Estimates from a network trained on simulations for real and hypothetical materials (not simulated directly)

With ML-DFT (r2SCAN), we obtain for InMg$_{4}$La$_{5}$ in P4/mmm, No. 123 a DOS(E$_{F}$) of 0.90 per eV per atom.

With ML-DFT (r2SCAN), we obtain for MgTbB$_{4}$ in Pbam, No. 55 a DOS(E$_{F}$) of 0.154 per eV per atom.

Calculations on Pt$_{2}$Ca$_{2}$Ge in Fdd2, No. 43 with ML-DFT (r2SCAN) yield a DOS(E$_{F}$) of 0.352 per eV per atom.

Calculations on GaInCaSc in F$\bar{4}$3m, No. 216 with ML-DFT (r2SCAN) yield a DOS(E$_{F}$) of 0.493 per eV per atom.